Learned estimates of DFT results for real and hypothetical materials (not first-principles results)

When PbYInBr6 in P-31c is calculated with ML-r2SCAN+rVV10, the predicted VBM–CBM gap is 3.1 eV.